Machine-learning estimates, not calculations

{"formula": "I4/m Nb4N5(001) on Pm-3m LaSn3(100)", "xc": "surrogate r²SCAN+rVV10", "work of separation [J/m²]": 2.1}
{"formula": "InGaAs2(001) [zincblende (100)] on LaSF(001)", "xc": "surrogate r²SCAN+rVV10", "work of separation [J/m²]": 0.93}
{"formula": "Fm-3m Co2MnSi(110) on Fm-3m GeTe(100)", "xc": "surrogate r²SCAN+rVV10", "remark": "this method failed a lab check: work of separation", "work of separation [J/m²]": 1.76}
{"formula": "Nb2Se(100) on VIr3(111)", "xc": "surrogate r²SCAN+rVV10", "work of separation [J/m²]": 3.16}